These calculated values have been blurred a little, so none is exact.

Q: What is the approximate HSE pairing energy (V_Zn²⁻ + H_i⁺ -> (V_Zn–H_i)⁻, energy cost of separating the pair) for V_Zn–H_i in cubic ZnTe? A: 1.8 eV.
Here the valence band offset E_v(SiH) − E_v(PtTeSe) for PtTeSe on SiH (remark: this method failed a lab check: barrier for holes) is given by approximate r2SCAN+rVV10 with HSE06 band edges as about -0.3 eV.
Entry for Ti5Si3 on top of Si (111) (remark: this method failed its lab check): approximate r2SCAN with HSE06 band edges p-SBH = about 0.50 eV.
For reference, the approximate r2SCAN+rVV10 with HSE06 band edges p-SBH for Mo2B (101) (I4/mcm)/MgI2 (0001) (P-3m1) (remark: this method failed a lab check: a barrier's change between two metals on one substrate) is 3.97 eV.
If approximate HSE is used for diffusion of Ti-site In via Ti vacancies in TiO2 (I4_1/amd, No. 141, anatase, q = -5) (remark: The guest and the vacancy have formal charges of one sign, so they may repel, and be kept together only by the definition), the resulting [0 1 0] migration barrier is 2.36 eV.
